Calculated results with some random noise added

approximate HSE06 predicts that Cl on O's site next to Nb on Zr's site in monoclinic ZrO2 in P21/c has a transition level above valence band (+2/+1) of 3.62 eV.
approximate HSE06 predicts that Li on Ga's site next to interstitial H in β-Ga2O3 has a location of ε(0/-1) above the valence band edge of 0.83 eV.